Estimated by a model fitted to DFT

{"formula": "monoclinic ZrO2", "case": "interstitial Co next to interstitial F", "xc": "ML-HSE06", "binding energy for Co_i(0) + F_i(-1) → Co_i–F_i(-1) [eV]": 0.3}
{"formula": "polar orthorhombic HfO2", "case": "Sc at a Hf site beside a P_O substitution", "xc": "ML-predicted HSE06", "complex binding energy for total charge 0 [eV]": 0.49}
{"formula": "4H-SiC", "sg": "P63mc", "case": "Be occupying one C site directly beside an interstitial K atom", "xc": "surrogate HSE06", "binding energy (positive if they attract) (between neutral defects) [eV]": 3.47}
{"formula": "α-quartz SiO2", "sg": "P3221", "case": "complex of the Ge-on-Si substitution and the P-on-O substitution at nearest-neighbour separation", "xc": "ML-HSE06", "binding energy (positive if they attract) (between neutral defects) [eV]": 0.8}
{"formula": "silicon", "case": "nearest-neighbor pair of an extra, interstitial Be atom and substitutional Sc on the Si sublattice", "xc": "surrogate HSE06", "neutral complex dissociation energy [eV]": 1.25}